Surrogate-model predictions

- tetragonal Cu2ZnGeS4(110)/rhombohedral SnSb2Te4(0001) interface: estimated r2SCAN+rVV10 ideal work of separation (W_sep) 0.34 J/m²
- monoclinic HfS3(001)/hexagonal AlN(11-20) interface: estimated r2SCAN+rVV10 ideal work of separation (W_sep) 0.41 J/m²
- hexagonal Tm(10-10)/trigonal BaMg2As2(10-11) interface: estimated r2SCAN+rVV10 (remark: this method failed a lab check: work of separation) ideal work of separation (W_sep) 1.36 J/m²
- orthorhombic YSi(010)/cubic Ir(110) interface: estimated r2SCAN+rVV10 ideal work of separation (W_sep) 4.83 J/m²
- Al(001)/Mo2C(101) stack: estimated r2SCAN+rVV10 (remark: this method has passed no lab check, and failed one on pairs that react) separation work 3.74 J/m²
- cubic YZn(110)/orthorhombic Zr2Se(100) interface: estimated r2SCAN+rVV10 ideal work of separation (W_sep) 1.88 J/m²
- orthorhombic NiSi(001)/cubic HfRu(100) interface: estimated r2SCAN+rVV10 ideal work of separation (W_sep) 4.4 J/m²
- monoclinic MoO2(010)/tetragonal Mo5Si3(101) interface: estimated r2SCAN+rVV10 ideal work of separation (W_sep) 2.49 J/m²
- trigonal Li2ZrF6(10-10)/orthorhombic Si2N2O(010) interface: estimated r2SCAN+rVV10 ideal work of separation (W_sep) 1.4 J/m²
- P63/mmc Nd(0001) on Fm-3m BaF2(110): estimated r2SCAN+rVV10 (remark: this method failed a lab check: work of separation) ideal work of separation (W_sep) 0.56 J/m²
- cubic TbHg(110)/tetragonal AgGaTe2(101) interface: estimated r2SCAN+rVV10 (remark: this method failed a lab check: work of separation) ideal work of separation (W_sep) 1.58 J/m²
- cubic TiTc(111)/cubic Si(100) interface: estimated r2SCAN+rVV10 (remark: this method failed a lab check: work of separation) ideal work of separation (W_sep) 4.89 J/m²